Surrogate-model predictions

formula, space group, system, functional, migration barrier [eV]
ZrO2, P21/c, "interstitial nitrogen diffusion, monoclinic, charge +5", ML-r2SCAN, 1.66